Slide 4: CoS1.62Te0.38 at a glance
ML-estimated thermal conductivity: 3.67 W/m·K

Slide 4: Cs2PtS15 at a glance
ML-estimated thermal conductivity: 0.82 W/m·K

Slide 4: Rb2Mg6O7 at a glance
ML-estimated thermal conductivity: 3.83 W/m·K

Slide 4: GaTe3Si at a glance
ML-estimated thermal conductivity: 0.69 W/m·K